Estimated by a model fitted to DFT

Q: What does estimated HSE06 give for Na in interstitial configuration in the +1 charge state in monoclinic ZrO2?
A: The diffusion barrier is 2.28 eV.

Q: What does ML-HSE06 give for Pd in place of one Si atom next to a missing C atom in 4H-SiC (remark: shallow levels aren't counted)?
A: The transition level above valence band (+1/0) is 1.16 eV.

Q: What does ML-HSE06 give for a nearest-neighbor pair of interstitial Fe and Ge at a Ti site in antiferrodistortive SrTiO3?
A: The binding energy (positive if they attract) (Fermi level at mid-gap) is 0.01 eV.

Q: What does ML-estimated HSE06 give for the Ag_Si-Se_Si pair in diamond cubic Si (space group Fd-3m)?
A: The binding energy of the pair in charge state +2 is 1.24 eV.

Task: estimate the ML-estimated HSE06 result for F on O's site next to interstitial Cr in wurtzite BeO (remark: shallow levels aren't counted).
Answer: position of the +1/0 level above the VBM 6.91 eV

Task: estimate the estimated HSE06 result for Na on the Ga sublattice paired with the Y-on-Ga substitution at nearest-neighbour distance in beta-Ga2O3 (space group C2/m).
Answer: binding energy evaluated at mid-gap 0.08 eV

Q: What does ML-estimated HSE06 give for Lu on Hf's site next to interstitial N in monoclinic HfO2 (space group P21/c) (remark: shallow levels aren't counted)?
A: The ε(+2/+1) − E_V is 1.25 eV.

Q: What does ML-estimated r2SCAN give for Pt on interstitial sites carrying total charge 0 in In2O3 (space group Ia-3) (bixbyite)?
A: The migration energy is 1.31 eV.

Task: estimate the ML-predicted HSE06 result for substitutional Lu on the Zn site paired with Cl at a site normally held by O at nearest-neighbour distance in wurtzite ZnO (space group P63mc).
Answer: binding energy with the Fermi level at mid-gap -0.73 eV

Task: estimate the ML-estimated HSE06 result for the Ta_Al-Zn_Al pair in corundum (Al2O3) (remark: shallow levels aren't counted).
Answer: -1/-2 level relative to the VBM 7.69 eV

Q: What does ML-predicted r2SCAN give for Fe substituting Sc and migrating via a Sc vacancy carrying total charge +2 in Sc2O3 (bixbyite)?
A: The migration barrier is 2.62 eV.

Q: What does estimated HSE06 give for lutetium in place of one boron atom beside potassium in place of one boron atom in cubic BN?
A: The association energy for K_B(-2) + Lu_B(0) → K_B–Lu_B(-2) is 0.52 eV.

Q: What does estimated r2SCAN give for the +1 state of B in interstitial configuration in LaAlO3 (space group R-3c) (rhombohedral)?
A: The hopping barrier for long-range diffusion is 1.56 eV.

Task: estimate the estimated r2SCAN result for Sb atom at an interstitial site, q = +3 in zinc-blende AlAs.
Answer: hopping barrier for long-range diffusion 1.57 eV

Task: estimate the ML-predicted HSE06 result for vacancy-mediated nickel diffusion in TiO2 (space group I41/amd) (anatase, on Ti's site, paired with a vacancy of Ti, charge +2).
Answer: kinetic barrier to long-range diffusion 2.61 eV

Task: estimate the ML-estimated HSE06 result for In on the B sublattice with As on the B sublattice as its nearest neighbour in zinc-blende BAs.
Answer: fixed-charge binding energy for As_B(+1) + In_B(0) → As_B–In_B(+1) -0.06 eV

Q: What does ML-HSE06 give for Nb substituting for Hf beside an I atom occupying an O site in hafnon, HfSiO4 (remark: shallow levels aren't counted)?
A: The transition level above valence band (+1/0) is 4.47 eV.

Q: What does ML-HSE06 give for interstitially diffusing Ru, q = +1 in zinc-blende InP?
A: The diffusion barrier is 0.9 eV.

Task: estimate the estimated HSE06 result for a C atom at an interstitial site next to a Fe_i interstitial in zinc-blende GaAs (remark: shallow levels aren't counted).
Answer: 0/-1 ionization level above the VBM 1.18 eV

Q: What does ML-predicted HSE06 give for Nb on the Ga sublattice directly beside an interstitial N atom in wurtzite GaN?
A: The neutral-state association energy is 2.04 eV.

Q: What does ML-estimated r2SCAN give for palladium migration by the interstitial mechanism in CdTe (space group F-43m) (zinc-blende, charge 0)?
A: The kinetic barrier to long-range diffusion is 0.4 eV.

Task: estimate the surrogate r2SCAN result for vacancy-mediated Ni diffusion in Al (space group Fm-3m) (fcc, on Al's site, paired with a vacancy of Al).
Answer: migration barrier 0.9 eV

Task: estimate the estimated HSE06 result for the N_S-Sn_Mo pair in bulk 2H-MoS2 (remark: shallow levels aren't counted).
Answer: transition level above valence band (-1/-2) 0.95 eV

Q: What does surrogate r2SCAN give for the Mo interstitial in charge state +6 in rutile SnO2?
A: The long-range migration barrier is 1.3 eV.

Q: What does ML-estimated HSE06 give for the C_N-C_i complex in beta-Si3N4?
A: The complex binding energy, C_N(-1) + C_i(0) → C_N–C_i(-1) is 1.42 eV.

Task: estimate the ML-estimated r2SCAN result for Lu_i with charge +3 in MgO (space group Fm-3m) (rock-salt).
Answer: hopping barrier for long-range diffusion 3.53 eV

Task: estimate the ML-estimated HSE06 result for a nearest-neighbor pair of Zn at a Si site and a S_O substitution in α-quartz SiO2.
Answer: binding energy evaluated at the conduction band's bottom 0.81 eV

Task: estimate the ML-HSE06 result for Cl on N's site next to Mn on Al's site in wurtzite AlN (remark: shallow levels aren't counted).
Answer: energy of the +3/+2 transition above the valence band top 0.03 eV